These calculated values have been blurred a little, so none is exact.

The approximate r2SCAN+rVV10 with HSE06 band edges number for the conduction band offset of MoSi$_{2}$N$_{4}$ with respect to GeS of MoSi2N4 on GeS is -0.61 eV.
Property: conduction band offset of GeSe with respect to Sb$_{2}$Te$_{2}$Se; system: the GeSe/Sb$_{2}$Te$_{2}$Se vdW heterojunction; approximate r2SCAN+rVV10 with HSE06 band edges value: about 1.67 eV.
[approximate r2SCAN+rVV10 with HSE06 band edges] The conduction band offset of HfSeS with respect to PdSe$_{2}$ for the HfSeS/PdSe$_{2}$ vdW heterojunction is -1.0 eV.
Applied to the LaOBr/Bi$_{2}$Te$_{3}$ vdW heterojunction, approximate r2SCAN+rVV10 with HSE06 band edges gives the conduction band offset of LaOBr with respect to Bi$_{2}$Te$_{3}$ as 2.17 eV.
In the case of the SrFI/HfSe$_{2}$ vdW heterojunction, the conduction band offset of SrFI with respect to HfSe$_{2}$ from approximate r2SCAN+rVV10 with HSE06 band edges is 3.18 eV.
For reference, the approximate r2SCAN+rVV10 with HSE06 band edges conduction band offset of BiOCl with respect to WSe$_{2}$ for the BiOCl/WSe$_{2}$ vdW heterojunction is -0.95 eV.
Using approximate r2SCAN+rVV10 with HSE06 band edges, we find that the conduction band offset of WSTe with respect to PtSSe for the WSTe/PtSSe vdW heterojunction is 1.08 eV.
